Approximate values: calculated results with some random noise added.

Going by approximate DFT (r2SCAN), the energy required to form a vacancy for Ta-vacancy-assisted migration of Ta-site Nb in bcc tantalum metal (Im-3m, No. 229) should be about 2.84 eV.
The approximate DFT (r2SCAN) prediction for the energy required to form a vacancy of Ru-vacancy-assisted migration of Ru-site Ta in hcp ruthenium metal (P6_3/mmc, No. 194) is about 2.7 eV.
Next is Ti migration by the vacancy mechanism in Ta (Im-3m, bcc, on Ta's site, paired with a vacancy of Ta), where approximate DFT (r2SCAN) puts the energy required to form a vacancy at 3.35 eV.
Approximate DFT (r2SCAN) energy required to form a vacancy for Ta-vacancy-assisted migration of Ta-site In in bcc tantalum metal (Im-3m, No. 229): about 3.37 eV.
Entry for Au-vacancy-assisted migration of Au-site Pt in fcc gold (Fm-3m, No. 225): approximate DFT (r2SCAN) energy required to form a vacancy = 0.4 eV.
The approximate DFT (r2SCAN) prediction for the energy required to form a vacancy of Si migration by the vacancy mechanism in Ni (Fm-3m, fcc, on Ni's site, paired with a vacancy of Ni) is about 1.8 eV.
In the case of W-vacancy-assisted migration of W-site Zr in bcc tungsten (Im-3m, No. 229), the energy required to form a vacancy from approximate DFT (r2SCAN) is about 3.8 eV.
Within approximate DFT (r2SCAN), the energy required to form a vacancy for Cu-vacancy-assisted migration of Cu-site Zr in fcc copper (Fm-3m, No. 225) comes to 1.55 eV.
For Ni-vacancy-assisted migration of Ni-site Al in fcc nickel (Fm-3m, No. 225), the energy required to form a vacancy expected from approximate DFT (r2SCAN) is 1.18 eV.
In the approximate DFT (r2SCAN) description of Rh-vacancy-assisted migration of Rh-site Pt in fcc metallic rhodium (Fm-3m, No. 225), the energy required to form a vacancy is about 2.1 eV.
Approximate DFT (r2SCAN) energy required to form a vacancy for Re migration by the vacancy mechanism in Ti (P63/mmc, hcp, on Ti's site, paired with a vacancy of Ti): about 2.14 eV.
The approximate DFT (r2SCAN) data give the energy required to form a vacancy for Ir-vacancy-assisted migration of Ir-site Ge in fcc iridium (Fm-3m, No. 225) as about 1.54 eV.
If approximate DFT (r2SCAN) is used for In migration by the vacancy mechanism in Ru (P63/mmc, hcp, on Ru's site, paired with a vacancy of Ru), the resulting energy required to form a vacancy is 2.75 eV.
The table lists the approximate DFT (r2SCAN) energy required to form a vacancy for In migration by the vacancy mechanism in Ru (P63/mmc, hcp, on Ru's site, paired with a vacancy of Ru) as 3.13 eV.
